{"compound": "Al0.88Ta0.07La0.05O1.57 glass", "method": "ML-DFT-r2SCAN", "remark": "a learned potential made the glass", "dielectric constant κ (static)": 10.3}